Q: What does an ML model of a dielectric-dependent hybrid + spin-orbit coupling give for the interface of YxBi1−xInO3 (x = 0.5) with KxAg1−xTaO3 (x = 0.5) on Ca0.5Pb0.5SnO3(001) (remark: this method failed a lab check)?
A: The hole barrier from the first layer into the second is 0.60 eV.

Q: What does an ML model of a dielectric-dependent hybrid + spin-orbit coupling give for the interface of PbHfxSn1−xO3 (x = 0.75) with KNbO3 on AgTaS3(001) (remark: this method failed a lab check)?
A: The hole barrier from the first layer into the second is 0.85 eV.

Q: What does an ML model of a dielectric-dependent hybrid + spin-orbit coupling give for the interface of PbZrxTi1−xO3 (x = 0.75) with Sr0.5Pb0.5Hf0.75Ti0.25O3 on SrSnO3(001) (remark: this method failed a lab check)?
A: The hole barrier from the first layer into the second is 0.06 eV.

Task: estimate the ML model of a dielectric-dependent hybrid + spin-orbit coupling result for the interface of β-(AlxGa1−x)2O3 (x = 0.25) with β-Al1.25In0.5Ga0.25O3 on β-Al0.25Ga1.75O3(010) (remark: this method failed a lab check).
Answer: hole barrier from the first layer into the second 0.20 eV

Q: What does an ML model of a dielectric-dependent hybrid + spin-orbit coupling give for the interface of KTaO3 with CaxPb1−xZrO3 (x = 0.5) on SrZrO3(001) (remark: this method failed a lab check)?
A: The hole barrier from the first layer into the second is -0.78 eV.

Q: What does an ML model of a dielectric-dependent hybrid + spin-orbit coupling give for the interface of β-(AlxIn1−x)2O3 (x = 0.75) with β-Al1.25In0.25Ga0.5O3 on β-Al1.5Ga0.5O3(001) (remark: this method failed a lab check)?
A: The hole barrier from the first layer into the second is 0.01 eV.

Task: estimate the ML model of a dielectric-dependent hybrid + spin-orbit coupling result for the interface of β-AlInxGa1−xO3 (x = 0.25) with β-AlGaO3 on β-Al0.5Ga1.5O3(−201) (remark: this method failed a lab check).
Answer: hole barrier from the first layer into the second 0.20 eV

Task: estimate the ML model of a dielectric-dependent hybrid + spin-orbit coupling result for the interface of KTaxSb1−xO3 (x = 0.25) with LaLuO3 on LaYO3(001) (remark: this method failed a lab check).
Answer: hole barrier from the first layer into the second -0.43 eV

Task: estimate the ML model of a dielectric-dependent hybrid + spin-orbit coupling result for the interface of SrxPb1−xTiO3 (x = 0.5) with NaSbO3 on BaZr0.75Sn0.25O3(001) (remark: this method failed a lab check).
Answer: hole barrier from the first layer into the second 1.19 eV

Q: What does an ML model of a dielectric-dependent hybrid + spin-orbit coupling give for BiGaO3/Ba0.5Sr0.5Hf0.5Ge0.5O3 on Ba0.5Ca0.5Sn0.75Ti0.25O3(001) (remark: this method failed a lab check)?
A: The hole barrier from the first layer into the second is 1.16 eV.

Q: What does an ML model of a dielectric-dependent hybrid + spin-orbit coupling give for β-In0.5Ga1.5O3/β-Al0.25Ga1.75O3 on β-Al0.75Ga1.25O3(−201) (remark: this method failed a lab check)?
A: The hole barrier from the first layer into the second is 0.39 eV.

Q: What does an ML model of a dielectric-dependent hybrid + spin-orbit coupling give for the interface of PbSnO3 with KNbO3 on BiLuO3(001) (remark: this method failed a lab check)?
A: The hole barrier from the first layer into the second is 0.21 eV.

Q: What does an ML model of a dielectric-dependent hybrid + spin-orbit coupling give for the interface of β-(AlxGa1−x)2O3 (x = 0.75) with β-(AlxGa1−x)2O3 (x = 0.625) on β-AlGaO3(−201) (remark: this method failed a lab check)?
A: The hole barrier from the first layer into the second is -0.09 eV.

Task: estimate the ML model of a dielectric-dependent hybrid + spin-orbit coupling result for the interface of β-Al0.5In0.25Ga1.25O3 with β-(AlxGa1−x)2O3 (x = 0.375) on β-Al0.75In0.5Ga0.75O3(010) (remark: this method failed a lab check).
Answer: hole barrier from the first layer into the second 0.06 eV

Q: What does an ML model of a dielectric-dependent hybrid + spin-orbit coupling give for LaLuO3/LaScO3 on KNbO3(001) (remark: this method failed a lab check)?
A: The hole barrier from the first layer into the second is 0.38 eV.

Q: What does an ML model of a dielectric-dependent hybrid + spin-orbit coupling give for the interface of β-Al0.25In0.5Ga1.25O3 with β-(AlxGa1−x)2O3 (x = 0.375) on β-Al0.75In0.5Ga0.75O3(001) (remark: this method failed a lab check)?
A: The hole barrier from the first layer into the second is 0.14 eV.

Task: estimate the ML model of a dielectric-dependent hybrid + spin-orbit coupling result for the interface of β-Ga2O3 with β-(AlxIn1−x)2O3 (x = 0.75) on β-Al0.5Ga1.5O3(001) (remark: this method failed a lab check).
Answer: hole barrier from the first layer into the second 0.21 eV

Q: What does an ML model of a dielectric-dependent hybrid + spin-orbit coupling give for the interface of CaSnO3 with BaZrxHf1−xO3 (x = 0.75) on LaScO3(001) (remark: this method failed a lab check)?
A: The hole barrier from the first layer into the second is -0.28 eV.

Task: estimate the ML model of a dielectric-dependent hybrid + spin-orbit coupling result for the interface of NaTaxNb1−xO3 (x = 0.25) with Ba0.5Sr0.5Zr0.25Ti0.75O3 on BaTiO3(001) (remark: this method failed a lab check).
Answer: hole barrier from the first layer into the second 0.02 eV

Task: estimate the ML model of a dielectric-dependent hybrid + spin-orbit coupling result for the interface of YScO3 with PbGeO3 on Ba0.5Sr0.5Sn0.25Ge0.75O3(001) (remark: this method failed a lab check).
Answer: hole barrier from the first layer into the second -0.76 eV

Q: What does an ML model of a dielectric-dependent hybrid + spin-orbit coupling give for Na0.5Ag0.5NbO3/SrZr0.25Sn0.75O3 on BiScO3(001) (remark: this method failed a lab check)?
A: The hole barrier from the first layer into the second is 1.23 eV.

Q: What does an ML model of a dielectric-dependent hybrid + spin-orbit coupling give for PbTiO3/K0.5Ag0.5Ta0.75Sb0.25O3 on YSc0.25In0.75O3(001) (remark: this method failed a lab check)?
A: The hole barrier from the first layer into the second is 1.08 eV.

Task: estimate the ML model of a dielectric-dependent hybrid + spin-orbit coupling result for the interface of LaScxLu1−xO3 (x = 0.5) with BaSnO3 on Sr0.5Pb0.5SnO3(001) (remark: this method failed a lab check).
Answer: hole barrier from the first layer into the second 0.87 eV

Task: estimate the ML model of a dielectric-dependent hybrid + spin-orbit coupling result for SrZr0.75Hf0.25O3/KTaO3 on LaInO3(001) (remark: this method failed a lab check).
Answer: hole barrier from the first layer into the second -0.51 eV

Q: What does an ML model of a dielectric-dependent hybrid + spin-orbit coupling give for SrSnO3/LaAl0.25Sc0.75O3 on SrHf0.75Ti0.25O3(001) (remark: this method failed a lab check)?
A: The hole barrier from the first layer into the second is -0.71 eV.

Task: estimate the ML model of a dielectric-dependent hybrid + spin-orbit coupling result for β-AlIn0.25Ga0.75O3/β-AlIn0.5Ga0.5O3 on β-Al1.5Ga0.5O3(−201) (remark: this method failed a lab check).
Answer: hole barrier from the first layer into the second -0.31 eV

Task: estimate the ML model of a dielectric-dependent hybrid + spin-orbit coupling result for the interface of NaNbO3 with BaHfxTi1−xO3 (x = 0.5) on GdScO3(001) (remark: this method failed a lab check).
Answer: hole barrier from the first layer into the second 0.14 eV

Q: What does an ML model of a dielectric-dependent hybrid + spin-orbit coupling give for β-Al0.75In0.25GaO3/β-Al0.5In0.5GaO3 on β-Ga2O3(010) (remark: this method failed a lab check)?
A: The hole barrier from the first layer into the second is -0.20 eV.

Q: What does an ML model of a dielectric-dependent hybrid + spin-orbit coupling give for BaTiO3/CaHf0.5Sn0.5O3 on KTaO3(001) (remark: this method failed a lab check)?
A: The hole barrier from the first layer into the second is 0.97 eV.

Q: What does an ML model of a dielectric-dependent hybrid + spin-orbit coupling give for the interface of CaxPb1−xSnO3 (x = 0.5) with SrZrxHf1−xO3 (x = 0.5) on BaTiO3(001) (remark: this method failed a lab check)?
A: The hole barrier from the first layer into the second is 1.24 eV.

Task: estimate the ML model of a dielectric-dependent hybrid + spin-orbit coupling result for PbZr0.25Hf0.75O3/PbSnO3 on SrHf0.25Ti0.75O3(001) (remark: this method failed a lab check).
Answer: hole barrier from the first layer into the second 0.34 eV

Q: What does an ML model of a dielectric-dependent hybrid + spin-orbit coupling give for β-AlGaO3/β-Ga2O3 on β-In0.25Ga1.75O3(−201) (remark: this method failed a lab check)?
A: The hole barrier from the first layer into the second is -0.15 eV.